Machine-learning estimates, not calculations

Compound & Method & Remark & Work of separation [J/m²] \\
\hline
I4/mcm Ni2B(101) on R-3m RbTmS2(10-11) & surrogate r²SCAN+rVV10 & this method failed a lab check: work of separation & 1.16 \\
orthorhombic TiSi(001) grown on hexagonal ScB2(0001) & surrogate r²SCAN+rVV10 & - & 3.85 \\
trigonal MgCl2(0001) grown on rhombohedral YOF(0001) & surrogate r²SCAN+rVV10 & - & 0.32 \\
cubic Rb2TeCl6(110) grown on tetragonal InGaAs2(100) [zincblende (110)] & surrogate r²SCAN+rVV10 & - & 0.31 \\